Estimates for ideal, clean interfaces

Calculations on a film of monoclinic Ni3Sn4(100) on orthorhombic PtGe2(010) with ML-estimated r²SCAN+rVV10 yield a work of separation (WoS) of 2.37 J m⁻². Calculations on the Zr(0001)/MnP-type NiSi(111) interface with ML-estimated r²SCAN+rVV10 (remark: this method has passed no lab check, and failed one on pairs that react) yield an interfacial cleavage energy of 4.26 J m⁻². With ML-estimated r²SCAN+rVV10, we obtain for a film of cubic Laves phase NdMg2(100) on cubic RuAl(110) a work of separation (WoS) of 3 J m⁻². Calculations on the Be(0001)/TiSi2(010) (C54 type) interface with ML-estimated r²SCAN+rVV10 (remark: this method has passed no lab check, and failed one on pairs that react) yield an interfacial cleavage energy of 2.55 J m⁻². With ML-estimated r²SCAN+rVV10, we obtain for a film of tetragonal Mo5Ge3(101) on monoclinic MoO2(100) a work of separation (WoS) of 2.21 J m⁻². With ML-estimated r²SCAN+rVV10, we obtain for a film of orthorhombic Ru5Si3(110) on tetragonal CuInS2(110) (remark: this method failed a lab check: work of separation) a work of separation (WoS) of 2.21 J m⁻². With ML-estimated r²SCAN+rVV10, we obtain for a film of tetragonal CoSn2(110) on orthorhombic ZrGe2(010) a work of separation (WoS) of 1.98 J m⁻². Calculations on Im-3m Cr(111) on Fm-3m Pb(110) with ML-estimated r²SCAN+rVV10 yield a work of separation (WoS) of 2.4 J m⁻². With ML-estimated r²SCAN+rVV10, we obtain for a film of rhombohedral Ni3C(10-14) on cubic LaSn3(100) a work of separation (WoS) of 3.47 J m⁻². Calculations on a film of anti-ThCr2Si2-type Gd2BiO2(001) on hexagonal Hf5Si3(10-10) with ML-estimated r²SCAN+rVV10 yield a work of separation (WoS) of 2.84 J m⁻². With ML-estimated r²SCAN+rVV10, we obtain for a film of trigonal TiSe2(0001) on orthorhombic AlGaN2(010) [wurtzite (10-10)] (remark: this method failed a lab check: work of separation) a work of separation (WoS) of 0.5 J m⁻². Calculations on Cmcm CaTi2O4(001) on I41md TaP(001) with ML-estimated r²SCAN+rVV10 yield a work of separation (WoS) of 2.75 J m⁻². Calculations on the Al(001)/Ti-terminated Mn5Si3-type Ti5Si3(10−11) interface with ML-estimated r²SCAN+rVV10 (remark: this method has passed no lab check, and failed one on pairs that react) yield an interfacial cleavage energy of 3.05 J m⁻². Calculations on a film of D019 Ti3Al(0001) on trigonal SiTe2(0001) with ML-estimated r²SCAN+rVV10 yield a work of separation (WoS) of 2.56 J m⁻². Calculations on a film of cubic SrTiO3(100) on NaCl-type TmN(100) with ML-estimated r²SCAN+rVV10 yield a work of separation (WoS) of 1.35 J m⁻². Calculations on a film of D03-ordered Fe3Al(100) on cubic GaN(110) with ML-estimated r²SCAN+rVV10 (remark: this method failed a lab check: work of separation) yield a work of separation (WoS) of 2.97 J m⁻². With ML-estimated r²SCAN+rVV10, we obtain for a film of hexagonal Sc2O2S(0001) on 4H SiC(0001)A a work of separation (WoS) of 3.87 J m⁻². Calculations on a film of bcc Cr(110) on MgCu2-type YNi2(110) with ML-estimated r²SCAN+rVV10 yield a work of separation (WoS) of 3.76 J m⁻². Calculations on a film of Mn5Si3-type Ti5Si3(10-10) on rutile-type IrO2(100) with ML-estimated r²SCAN+rVV10 yield a work of separation (WoS) of 5.82 J m⁻². With ML-estimated r²SCAN+rVV10, we obtain for a film of face-centered cubic Pt(111) on rhombohedral Sr2NI(10-14) (remark: this method failed a lab check: work of separation) a work of separation (WoS) of 1.55 J m⁻². Calculations on a film of hexagonal Hf(10-11) on cubic LaPd3(111) with ML-estimated r²SCAN+rVV10 yield a work of separation (WoS) of 3.2 J m⁻². With ML-estimated r²SCAN+rVV10, we obtain for a film of WC-type ZrTe(10-11) on hexagonal CuS(0001) a work of separation (WoS) of 2.49 J m⁻². With ML-estimated r²SCAN+rVV10, we obtain for a film of orthorhombic perovskite NaMgF3(001) on orthorhombic YAlO3(001) a work of separation (WoS) of 2.16 J m⁻². With ML-estimated r²SCAN+rVV10, we obtain for the Cu(001)/Mg-terminated cubic perovskite-type KMgF3(001) interface (remark: this method failed a lab check: a work of adhesion's change between two substrates) an interfacial cleavage energy of 0.5 J m⁻².